ML-r2SCAN predicts that LuBiV2O8 (I-4m2) has an electronic dielectric permittivity ε$_{el}$ (r2SCAN meta-GGA) of 4.8.

ML-HSE06, on the structure from r2SCAN gives Ba$_{2}$SrZn$_{3}$S$_{3}$O$_{3}$ (Pmc2$_{1}$) an electronic part of the relative permittivity (ε$_{el}$) of 4.4.

ML-r2SCAN gives GdY$_{3}$Cd$_{3}$O$_{9}$ (P$\bar{1}$) an electronic part of the relative permittivity (ε$_{el}$) of 4.2.

ML-r2SCAN gives K4Ge2SeSO4 (C2, #5) an electronic part of the relative permittivity (ε$_{el}$) of 3.0.

ML-r2SCAN gives strontium hydride bromide (P4/nmm) an electronic part of the relative permittivity (ε$_{el}$) of 3.6.

ML-r2SCAN and r2SCAN+rVV10 gives Na$_{4}$(BH$_{4}$)$_{3}$Br (P2$_{1}$) an electronic part of the relative permittivity (ε$_{el}$) of 2.5.

ML-r2SCAN predicts that BaAl$_{4}$O$_{7}$ (I2$_{1}$2$_{1}$2$_{1}$) has an electronic dielectric permittivity ε$_{el}$ (r2SCAN meta-GGA) of 2.8.

ML-HSE06 predicts that InSbO4 (P2/c) has an electronic part of the relative permittivity (ε$_{el}$) of 4.0.

ML-r2SCAN predicts that SrS$_{3}$O$_{10}$ (P$\bar{1}$) has an electronic dielectric permittivity ε$_{el}$ (r2SCAN meta-GGA) of 2.4.

ML-r2SCAN gives Tl$_{2}$NpTe$_{3}$ (C2/m) an electronic dielectric permittivity ε$_{el}$ (r2SCAN meta-GGA) of 12.

ML-r2SCAN+U and HSE06 gives CaMgCoF$_{6}$ (P4$_{2}$nm) an electronic part of the relative permittivity (ε$_{el}$) of 2.1.

ML-HSE06 gives ScAgS$_{2}$ (P3m1) an electronic part of the relative permittivity (ε$_{el}$) of 6.8.